In0.5Al0.1875Ga0.3125As/AlAs1−xSbx (x = 0.4375), (110) orientation, at the in-plane lattice constant of Zn0.8125Cd0.1875S; ML-HSE06+SOC (remark: this method failed a lab check); electron barrier from the first layer into the second: -0.03 eV
SrCa5S6 [C2/m], Ca vacancy, in the growth that favours it most; ML-r²SCAN+rVV10 with HSE06 band edges (remark: further charges may be stable); formation energy with Fermi level in mid gap: 1.14 eV
Al0.0625Ga0.9375As0.6875P0.3125/AlAs1−xSbx (x = 0.3125), (001) orientation, at the in-plane lattice constant of GaAs; ML-HSE06+SOC (remark: this method failed a lab check); electron barrier from the first layer into the second: -0.17 eV
trigonal TlPt2Se3 [P-3m1], zirconium dopant on a selenium site (Zr_Se); ML-r²SCAN with HSE06 band edges (remark: further charges may be stable); transition level above valence band (0/-1): 0.66 eV
melt-quenched amorphous As16Ge27Sb11Se46; an ML model of a learned potential; density: 4.68 g/cm³
cubic Pd(111)/hexagonal MoTe2(0001); ML-r²SCAN+rVV10 (remark: this method failed a lab check); work of separation: 1.56 J/m²
tetragonal Zn3GeSe4 [I-42m], T = 300 K; ML-r2SCAN; isotopically pure lattice thermal conductivity: 4.7 W/(m K)
amorphous C42H41Si17 at 1.977 g/cm³; ML-r²SCAN+rVV10 (remark: a learned potential made the glass); formation energy: 0.07 eV/atom